Estimated by a model fitted to DFT

compound & space group & case & theory & remark & result \\
\hline
wurtzite ZnO & P63mc & single C atom replacing O and Zn at an interstitial site on neighbouring sites & ML-HSE06 & shallow levels aren't counted & energy of the +2/+1 transition above the valence band top 0.71 eV \\
InGaZnO4 & P2/m & Mn_In-Si_In pair, an ordered alloy & ML-estimated HSE06 & shallow levels aren't counted & +2/+1 level relative to the VBM 0.67 eV \\
quartz-type GeO2 & - & In in place of one Ge atom paired with Sn on the Ge site & ML-estimated HSE06 & shallow levels aren't counted & ε(0/-1) above the valence band maximum 1.43 eV \\
monoclinic ZrO2 & P21/c & As_O-Ga_Zr complex & ML-estimated HSE06 & shallow levels aren't counted & +2/0 level relative to the VBM 2.68 eV \\
β-Si3N4 & P63/m & Br on N's site next to Sn on Si's site & ML-estimated HSE06 & shallow levels aren't counted & +2/0 charge-state transition energy above the VBM 2.39 eV \\
cuprite Cu2O & - & phosphorus in place of one oxygen atom beside a nitrogen atom occupying an oxygen site & ML-predicted HSE06 & shallow levels aren't counted & energy of the 0/-1 transition above the valence band top 1.21 eV \\
2H-WSe$_2$ & - & Re on the W site paired with the vanadium interstitial & estimated hybrid DFT (HSE06) & shallow levels aren't counted & transition level above valence band (+1/0) 1.09 eV \\
HfO2 & Pca21 & interstitial Fe beside a C_i interstitial & estimated HSE06 & shallow levels aren't counted & +6/+5 charge-state transition energy above the VBM 2.18 eV \\
wurtzite BeO & - & P-on-O substitution paired with the W_Be substitutional defect at nearest-neighbour distance & ML-HSE06 & shallow levels aren't counted & transition level above valence band (+3/+2) 0.85 eV \\
Hf0.5Zr0.5O2 in hafnia's polar orthorhombic form, with Hf and Zr in alternate (001) planes & - & interstitial Na and an extra Hf atom between lattice sites side by side & ML-predicted HSE06 & shallow levels aren't counted & position of the +1/0 level above the VBM 4.82 eV \\
CuAu-I ordered InGaAs2 & P-4m2 & Be_i defect with W substituting for In as its nearest neighbour, an ordered alloy & surrogate HSE06 & shallow levels aren't counted & thermodynamic +3/+2 level above the valence band 0.3 eV \\
rock-salt MgO & - & 1NN complex of N at a site normally held by O with an interstitial Cl atom & ML-predicted HSE06 & shallow levels aren't counted & +4/+2 ionization level above the VBM 0.19 eV \\